ML-r2SCAN predicts that Sc11Sb18 in I-42d, no. 122 has a least unscreened plasma energy over polarisations of 1.38 eV.
ML-r2SCAN+rVV10 gives Ca2ScRuB2 in P-4m2, no. 115 a least unscreened plasma energy over polarisations of 2.09 eV.
ML-r2SCAN+rVV10 gives Ni5Bi5S2 in C2/m, no. 12 a least unscreened plasma energy over polarisations of 2.23 eV.
ML-r2SCAN predicts that Ho3ScCoNi2Au3 in P4/mmm, no. 123 has a least unscreened plasma energy over polarisations of 3.43 eV.
ML-r2SCAN predicts that ZrTaSn8 in I4/m, no. 87 has a least unscreened plasma energy over polarisations of 3.26 eV.
ML-r2SCAN gives Sc6Ga2BiAu4 in Cmc21, no. 36 a least unscreened plasma energy over polarisations of 1.22 eV.
ML-r2SCAN predicts that Sr2GaSn in Amm2, no. 38 has a least unscreened plasma energy over polarisations of 1.09 eV.
ML-r2SCAN gives GaSi6Te8AsPd16 in R-3m, no. 166 a least unscreened plasma energy over polarisations of 2.00 eV.
ML-r2SCAN gives Mg6Ni2I in Immm, no. 71 a least unscreened plasma energy over polarisations of 2.76 eV.
ML-r2SCAN predicts that ZrTaSnBiSb in Imm2, no. 44 has a least unscreened plasma energy over polarisations of 2.38 eV.
ML-r2SCAN predicts that Zr17CrCu3Ni9Sn9 in P4/mmm, no. 123 has a least unscreened plasma energy over polarisations of 1.25 eV.
ML-r2SCAN gives AgGaAl4 in P2/c a least unscreened plasma energy over polarisations of 7.49 eV.
ML-r2SCAN gives IrPdZn in P21/m, no. 11 a least unscreened plasma energy over polarisations of 4.10 eV.
ML-r2SCAN gives Y7Ir5 in C2/m, no. 12 a least unscreened plasma energy over polarisations of 2.26 eV.
ML-r2SCAN gives BaAu6Si in R-3m a least unscreened plasma energy over polarisations of 3.15 eV.
ML-r2SCAN+rVV10 gives Ca2Bi3Sb2 in C2/m, no. 12 a least unscreened plasma energy over polarisations of 2.38 eV.
ML-r2SCAN gives Mo8Co in I4/mmm, no. 139 a least unscreened plasma energy over polarisations of 4.07 eV.
ML-r2SCAN predicts that SrHfTaTc2 in Pmm2, no. 25 has a least unscreened plasma energy over polarisations of 2.37 eV.
ML-r2SCAN gives Zn5NiBi2Rh2 in P-6m2, no. 187 a least unscreened plasma energy over polarisations of 3.46 eV.
ML-r2SCAN predicts that Ba2Rh5Ge4 in Fmmm, no. 69 has a least unscreened plasma energy over polarisations of 2.05 eV.
ML-r2SCAN gives SnAu2As2 in C2/m, no. 12 a least unscreened plasma energy over polarisations of 3.97 eV.
ML-r2SCAN gives WPd2Pt3 in Cmmm a least unscreened plasma energy over polarisations of 3.33 eV.
ML-r2SCAN predicts that V6CO in P-31c, no. 163 has a least unscreened plasma energy over polarisations of 2.04 eV.
ML-r2SCAN gives La2Ni4AgAs3 in P-4m2, no. 115 a least unscreened plasma energy over polarisations of 2.09 eV.